Values estimated by a neural network for possibly hypothetical materials:

ML-HSE06 with spin–orbit coupling run on Al₀.₁₈₇₅Ga₀.₈₁₂₅P₀.₅₆₂₅Sb₀.₄₃₇₅/Al₀.₈₇₅In₀.₁₂₅As heterojunction grown on MgS(110) (remark: this method failed a lab check) finished: valence band offset (Al₀.₁₈₇₅Ga₀.₈₁₂₅P₀.₅₆₂₅Sb₀.₄₃₇₅ relative to In₀.₁₂₅Al₀.₈₇₅As) = 0.67 eV
ML-r²SCAN run on CuPtPdNi (space group P4mm) finished: plasma energy ħω_p = 6.14 eV
ML-r²SCAN run on AgVMoTeO8 (space group C2) finished: electron effective mass = 3.6 m₀
ML-r²SCAN run on a-SiO₂/a-HfO₂ heterostructure with a ternary oxide interlayer of 75 cation% Sn and 25 cation% Ce (remark: a learned potential made the glass; this method failed a lab check; the HfO2 is largely crystalline) finished: change in threshold voltage = -0.168 V